Estimates from a network trained on simulations for materials that may not exist (not calculations):

With ML-r2SCAN, we obtain for NbIr/CdS(0001) an interfacial energy per unit area (γ$_{int}$) of 0.51 J m-2. Calculations on a neutral Te vacancy in BeCdTe2 in Pmn21 (Te-rich) with ML-r²SCAN+rVV10 yield a defect formation enthalpy ΔH$_{f}$ of 2.39 eV. With ML-r²SCAN+rVV10, we obtain for a film of Cu$_{2}$GeTe$_{3}$(101) on Bi$_{2}$Se$_{3}$(0001) (remark: this method failed a lab check) an interfacial work of separation of 0.34 J m-2. Calculations on Ag6Ge4Te6S5 in Cmcm with ML-r²SCAN+rVV10 (remark: without LO-TO splitting) yield an ω$_{max}$(Γ) of 376 cm^-1. Calculations on Ti2Zn2GeSi in Pm with ML-r2SCAN yield a bulk modulus B of 123 GPa. With ML-r2SCAN, we obtain for an Y$_{3}$Au/amorphous HfO$_{2}$ gate stack (remark: a learned potential made the glass) an unrelaxed work of adhesion of 3.66 J m-2. With ML-r²SCAN+rVV10 with HSE06 band edges, we obtain for Fm-3m Au(111) on P-3m1 CaMg2Bi2(0001) (remark: this method failed a lab check) a barrier height Φ$_{Bn}$ of 0.80 eV. Calculations on Cu$_{2}$Sc$_{5}$Te in I4/mcm, No. 140 with ML-r²SCAN+D3 yield a modulus of elasticity in shear of 31.3 GPa. With ML-r²SCAN+rVV10, we obtain for C9H6DyN3O7 in P-1 (remark: 4f levels left out) an estimated E$_{gap}$ of 2.89 eV. With ML-r²SCAN+rVV10, we obtain for GaCdCl$_{4}$ in P-1, No. 2 (remark: without LO-TO splitting) an ω$_{max}$(Γ) of 376 cm^-1. Calculations on the dilute limit of Ga doping in Bi in R-3m, No. 166 with ML-r²SCAN+rVV10 yield a solution enthalpy referenced to the pure solute element of 0.59 eV. Calculations on Mg4CoFe10O20 in C2/c with ML-r²SCAN+U (remark: without LO-TO splitting) yield an ω$_{max}$(Γ) of 674 cm^-1. Calculations on Be2SiAs2Te in I-4m2 with ML-r²SCAN+rVV10 yield a modulus of elasticity in shear of 56 GPa. Calculations on VMnY$_{5}$Se$_{8}$ in C2/m, No. 12 with ML-r²SCAN+rVV10 yield a formation energy per atom of -1.89 eV per atom. With ML-r2SCAN, we obtain for MoSi on amorphous ZrO2 (remark: a learned potential made the glass; this method failed a lab check) an eWF of 4.10 eV. With ML-r²SCAN+rVV10, we obtain for Si$_{10}$H$_{11}$IO$_{4}$S in P1, No. 1 a conduction-band effective mass of 1.89 m0.